Surrogate-model predictions for materials that may not exist (not simulated directly)

Crystal & Space group & Case & Theory & Remark & Result \\
\hline
two-layer ScPSe$_{4}$ & - & - & ML-r2SCAN+rVV10 & this method failed a lab check & work of adhesion (W$_{ad}$) 0.249 J/m2 \\
RbCs2TbV2O8 & P-3m1 & - & ML-r²SCAN & without LO-TO splitting & highest optical phonon frequency at Γ 949 cm⁻¹ \\
LaPd$_{2}$Mg$_{2}$ & P4/nmm & (101)-oriented surface & ML-r2SCAN+rVV10 & - & work function Φ 3.10 eV \\
Ba3In2O6 & I4/mmm & O migration by the vacancy mechanism, charge: -2, path: the easiest & ML-HSE06 on a learned potential's paths & - & diffusion energy barrier 0.55 eV \\